formula; symmetry; theory; result
GaRu₄Ta₃; P4/mmm, No. 123; ML-r²SCAN; plasma frequency 3.86 eV
Ga₃ZnMg₂; Fmmm, No. 69; ML-r²SCAN; plasma frequency 7.25 eV
Pt₄Ca₂As₃P; P-4m2, No. 115; ML-r²SCAN; plasma frequency 4.02 eV
trinickel silicide; Pnma, No. 62; ML-r²SCAN; plasma frequency 2.86 eV
TaTiSe₄; P2/m, No. 10; ML-r2SCAN+rVV10, from the Fermi surface; mean plasma frequency 3.57 eV
Rh₃ScB₄; P6₃/m, No. 176; ML-r²SCAN; plasma frequency 1.93 eV
FeCo5; Amm2; ML-r²SCAN; plasma frequency 7.10 eV
AlSi₇; C2/m, No. 12; ML-r²SCAN; plasma frequency 2.27 eV
MnPd4PtP; P4/mmm; ML-r²SCAN; plasma frequency 4.69 eV
Y3Mn2Al27Fe10Ru; F-43m; ML-r²SCAN; plasma frequency 1.81 eV
Pd₅CoMg; P4/mmm, No. 123; ML-r²SCAN; plasma frequency 4.87 eV
Pt₂Co₂W₃; P-1, No. 2; ML-r²SCAN; plasma frequency 2.96 eV
Pt₂La₄I; P-1, No. 2; ML-r2SCAN+rVV10; plasma frequency 1.78 eV
Y₆CrMg; P4/mmm, No. 123; ML-r²SCAN; plasma frequency 1.94 eV
BaAgAuIn; I4cm; ML-r²SCAN; plasma frequency 4.29 eV
AgZn₂Ir; R-3m, No. 166; ML-r²SCAN; plasma frequency 6.08 eV
Ru₃In₂Mg₅La₃Ca₄; P4mm, No. 99; ML-r²SCAN; plasma frequency 2.71 eV
Pd₁₀VNbTi₈; Pmmm, No. 47; ML-r²SCAN; plasma frequency 3.49 eV
Mg2AuGa8; P4/mmm; ML-r²SCAN; plasma frequency 7.64 eV
Pd₂ScSi₃; C2/m, No. 12; ML-r²SCAN; plasma frequency 3.41 eV
Li6Mg2HgPb15; Cmcm; ML-r²SCAN; plasma frequency 4.10 eV
Pd₄SnAg₅Cd₃Mg₃; Cmce, No. 64; ML-r²SCAN; plasma frequency 5.69 eV
In3Zr2Pt2; C2/m; ML-r²SCAN; plasma frequency 3.33 eV
Sr2Cr2O5N; P4/mmm; ML-r2SCAN+U; plasma frequency 2.12 eV
PdCoFeV₂S₈; R3, No. 146; ML-r2SCAN+rVV10; plasma frequency 0.94 eV
ZnScY₃; Cmcm, No. 63; ML-r²SCAN; plasma frequency 1.98 eV
CuWSi₂; P4/nmm, No. 129; ML-r²SCAN; plasma frequency 3.30 eV
ScPt2Ga; P63/mmc; ML-r2SCAN, from the Fermi surface; mean plasma frequency 4.77 eV
Zn₃Rh₂MgSi₂; P3m1, No. 156; ML-r²SCAN; plasma frequency 5.45 eV
Pt₂Gd₄O; I4/mmm, No. 139; ML-r²SCAN; plasma frequency 2.73 eV
Os₃Se₈; R-3, No. 148; ML-r²SCAN; plasma energy in r2SCAN 1.74 eV
HfOs2As2; P-1; ML-r²SCAN; plasma frequency 1.87 eV